ML estimates for materials that may not exist:

Calculations on Fe2RhGa (Pmmm) with ML-r²SCAN yield a plasma energy ħω_p of 5.1 eV.

With ML-r²SCAN, we obtain for amorphous yttrium silicon strontium oxide (Si/(Y+Si+Sr) = 0.3, Sr/(Y+Si+Sr) = 0.2) (remark: a learned potential made the glass) an energy of formation of -3.5 eV/atom.

With ML-r²SCAN+rVV10 with HSE06 band edges, we obtain for rhombohedral InSe(0001) contacted by CuS(0001), lattice match 2 (remark: this method failed a lab check) an electron injection barrier of -0.4 eV.

With ML-r²SCAN, we obtain for amorphous Al68Ta26Si6 oxynitride with 18% N (remark: a learned potential made the glass) a dielectric constant κ (static) of 12.

Calculations on Ti5Rh6Al (Immm) with ML-r²SCAN yield a G of 74 GPa.

Calculations on tetragonal ZnRhNi$_2$C (P4/mmm, no. 123) with ML-r²SCAN yield a B$_0$ of 219 GPa.

Calculations on tetragonal Co$_2$NbScSiP (P4/nmm, no. 129) with ML-r²SCAN yield a G of 108 GPa.

Calculations on orthorhombic SnCuRu$_2$(001) (Pmm2, no. 25) with ML-r²SCAN yield a work function φ of 4.5 eV.

With ML-r²SCAN+rVV10, we obtain for orthorhombic BiAgGeTe$_3$ (Imm2, no. 44) a B$_0$ of 47 GPa.

Calculations on a-ITZO (In:Sn:Zn = 68:23:9) with ML-r²SCAN+rVV10 (remark: a learned potential made the glass) yield a Young's modulus E of 112 GPa.

With ML-r²SCAN, we obtain for trigonal Pa$_2$ThO$_6$ (P$\bar{3}$m1, no. 164) an estimated electronic band gap of 0.0 eV.

Calculations on trigonal ReTlKF$_6$ (P$\bar{3}$1c, no. 163) with ML-r²SCAN yield an electron band mass of 12 m_e.

With ML-HSE06, we obtain for the point defect $\mathrm{V_{O}}$ in monoclinic PtBa$_8$C$_2$O$_{14}$ (C2, no. 5) (remark: further charges may be stable) a (+1/0) CTL above the VBM of 1.1 eV.

With ML-r²SCAN+rVV10 with HSE06 band edges, we obtain for a film of TiN(001) on baddeleyite-type HfO$_2$(001) an electron injection barrier of 1.2 eV.

With ML-BEEF-vdW, we obtain for Zr3TaZn8 (P4/mmm) an E$_f$ of -0.2 eV/atom.

Calculations on 2L-IrTeSe with ML-r²SCAN+rVV10 (remark: this method failed a lab check) yield a reversible work of separation per unit interface area of 0.70 J/m².